CuKRb4Sb2 (R-3m, rhombohedral), at a temperature of 300 K; ML-r2SCAN+rVV10; median lifetime (heat carriers): 4.4 ps
Ga2GeSe (I-42d, tetragonal), neutral Se-site vacancy, Se-rich conditions; ML-r2SCAN+rVV10; change of net moment: 0.00 μB
AlAs/Ge0.6875Si0.3125 heterostructure, (001) orientation, at the in-plane lattice constant of Al0.8125Ga0.1875P; ML-HSE06+SOC; predicted first layer's gap: 1.58 eV
Ga2Sr5 (Ibam, orthorhombic); ML-r2SCAN; plasmonic quality −ε1/ε2 at 633 nm: 0.23
Sr4SbSeP (Cmcm), at 300 K; ML-r2SCAN+rVV10; lattice thermal diffusivity: 0.91 mm²/s
PbB2O4 (Ama2); ML-r2SCAN; largest shear d: 13.3 pC/N
Pd5Pt5Si2 (C2/m, monoclinic); ML-r2SCAN; states at the Fermi level: 0.620 per eV per atom
Cr3NbO24V6 (R3, rhombohedral); ML-r2SCAN+U; Curie Weiss temperature: 95 K